CsLiCrO4 [P21/c] by ML-r2SCAN -> electronic permittivity by r2SCAN 2.74
CsGdMgS₃ [Cmcm, orthorhombic], evaluated at temperature T = 300 K by ML-r²SCAN+rVV10 -> isotopically pure lattice thermal conductivity 2.10 W/(m K)